Recall: the ML-estimated highest zone-centre phonon frequency of BaTi(GeO3)3 is 28.4 THz. Recall: the ML-estimated nanoindentation hardness of Mg2CuS3 is 115 HV. Recall: the ML-estimated enthalpy of formation of YV is 0.18 eV/atom. Recall: the ML-estimated forbidden gap of LuBi2S4F (C2/m, No. 12) is 2.4 eV. Recall: the ML-estimated ionization energy of NiSCN (R3m) is 6.22 electron volts. Recall: the ML-estimated workfunction of Zn1.4Sn0.6N2 is 4.66 eV. Recall: the ML-estimated forbidden gap of RbTmSe2 is 3.3 eV. Recall: the ML-estimated forbidden gap of P-3m1 Mg3Sb1.6P0.4 is 0.69 eV. Recall: the ML-estimated electrical resistivity of Ca3GaSn is 120 μΩ cm. Recall: the ML-estimated forbidden gap of Nd4V5Pt0.2Si3.8O22 is 1.9 eV. Recall: the ML-estimated forbidden gap of Sr0.98Ba0.02Se is 3.8 eV. Recall: the ML-estimated lattice constant a of Na16Ta2N8O [R-3] is 11.2 Angstrom.